Properties predicted by machine learning for possibly hypothetical materials.

[ML-r2SCAN+rVV10] Ca₃PbS₄ (R3̄m): hole effective mass = 0.68 m_0
[ML-r2SCAN] Ta₂₁Se₄Bi₃ (Cm): ΔE_f = -0.15 eV atom⁻¹
[an ML model of the study of a defect (r2SCAN, against HSE06's band edges)] AgCu₂TaTe₂S₂ (P222), hydrogen in an interstitial position (remark: further charges may be stable): formation energy of the defect with the Fermi level at mid-gap, under growth conditions that favour it = 1.96 eV
[ML-r2SCANh] Be2CON2 (Cmc21): ion-clamped dielectric constant = 3.64
[an ML model of the study of a defect (r2SCAN, against HSE06's band edges)] Ca₂RhNbO₆ (P2₁/c), sulfur incorporated on the oxygen sublattice (remark: further charges may be stable): formation energy of the defect with the Fermi level at mid-gap, under growth conditions that favour it = 3.25 eV
[ML-r2SCAN with HSE06 band edges] CaSrAg2Se2F2 (P4mm), P on F's site, in the growth that favours it most (remark: further charges may be stable): defect formation energy E^f for a mid-gap Fermi level = 3.77 eV
[ML-r2SCAN] TiV₂Si₆ (C222): G = 156 GPa
[ML-r2SCAN] Ba₂CdZn₂As₂F₄(101̄1) slab (R3): ionisation energy = 3.90 eV
[ML-r2SCAN with HSE06 band edges] PtTe₂/diamond(001) (remark: this method failed a lab check): electron Schottky barrier = 4.05 eV
[ML-r2SCAN+rVV10] Ba₂AgAlO₄ (P4/mmm): ΔE_f = -2.59 eV atom⁻¹
[ML-r2SCAN] largely disordered La₃W/amorphous Al₂O₃ interface, with 4.5 interfacial O atoms per nm² (remark: a learned potential made the glass): unrelaxed work of separation = 3.21 J/m2
[ML-r2SCAN] GaScO₃ (R32), at a temperature of 300 K: lattice contribution to thermal conductivity in the isotopically pure limit = 8.2 W/m-K
[ML-r2SCAN+rVV10] melt-quenched amorphous aluminum boron silicon oxynitride (B/(Al+B+Si) = 0.34, Si/(Al+B+Si) = 0.32, N/(N+O) = 0.18) (remark: a learned potential made the glass): formation energy per atom (E_form) = -2.51 eV atom⁻¹
[ML-r2SCAN] CoTiN₂(001) slab (C2/m): γ_surf = 1.35 J/m2
[ML-r2SCAN+rVV10] Pd(BF₄)F (C2/c): ΔE_f = -2.31 eV atom⁻¹
[ML-r2SCAN] BaAgSF (P2₁2₁2): hole effective mass = 1.32 m_0
[ML-r2SCAN] InHfO3F (P21/c): bulk modulus K = 165 GPa
[ML-r2SCAN with hybrid band edges] amorphous Ta₀.₈Zr₀.₂O₂.₄/SiGe heterojunction (remark: a learned potential made the glass; this method failed a lab check): conduction band offset (barrier for electrons) = 1.04 eV
[ML-r2SCAN+rVV10 with HSE06 band edges] rhombohedral GeTe(112̄0) on tetragonal LaCuOSe(100): valence band offset (GeTe relative to LaCuOSe) = 0.40 eV
[ML-r2SCAN] Ru2Al3 (P-3m1): α_V/3 at room temperature = 7.9 ppm/K
[ML-HSE06 with spin–orbit coupling] Si0.3125Ge0.6875/Si0.25Ge0.75 on Si(001) (remark: this method failed a lab check): conduction band offset (Si₀.₂₅Ge₀.₇₅ relative to Si₀.₃₁₂₅Ge₀.₆₈₇₅) = 0.03 eV
[ML-DD-RSH-CAM] LaMg3Bi3 (R-3), Ce on La's site (remark: further charges may be stable): charge-state transition level (1+/0) referenced to the VBM = 0.07 eV
[ML-r2SCAN+rVV10] Ca₃Mn₂Si₃O₁₂ (I4₁/a): m_e* = 17.0 m_0
[ML-r2SCAN] Er₆CuPd₂(110) slab (Cmmm): γ_surf = 1.18 J/m2